We used a machine-learned model to estimate what the named method would give for every value below; these are not calculations or measurements. Some random noise has been added.

Turning to the nearest-neighbour pair of substitutional O on the Si site and Ga on the Si sublattice in SiGe, ordered as zinc blende (the real alloy is random), the estimated HSE06 pair dissociation energy (energy needed to split the neutral pair into isolated neutral defects) amounts to 1.1 eV.
If you need the neutral-state binding energy for the nearest-neighbour configuration of Zn on the Ge sublattice and interstitial Hf in SiGe, ordered as zinc blende (the real alloy is random), estimated HSE06 gives 2.4 eV.
Property: binding energy; system: the nearest-neighbour pair of a vacant Ge site and the Sn_Si substitutional defect in SiGe, ordered as zinc blende (the real alloy is random) (remark: all defects neutral); estimated HSE06 value: about 1.0 eV.
Estimated relaxed work of adhesion for Rh(001) in contact with lithium niobate-type LiNbO3(11-20) across an interface containing 11.0 atoms of S per square nanometre (remark: not checked against measurements) (estimated r2SCAN): 0.2 J/m².
For the segregation energy (final minus initial energy as the dopant leaves the semiconductor interior for the best interface site) of the Be-on-Si substitution at the junction of Ca5Ge3 and Si(001) (remark: an idealized interface), estimated r2SCAN yields -1.73 eV.
For Si containing an extra C atom between lattice sites and Sn at a site normally held by Si as nearest neighbours, the pair stabilization energy (energy saved by combining two neutral defects into a neutral complex) expected from estimated HSE06 is about 0.1 eV.
Q: What is the estimated r2SCAN best-site segregation energy (interface minus semiconductor interior) for one Ga atom in place of a host Ge atom sitting between the PdIn film and the Ge(001) surface (remark: an idealized interface)? A: -0.73 eV.
Checked the estimated HSE06 defect-pair binding energy for a pair of adjacent defects in SiGe, ordered as zinc blende (the real alloy is random) comprising a single Li atom replacing Ge and the Ba-on-Ge substitution (remark: all defects neutral) and got 1.72 eV.
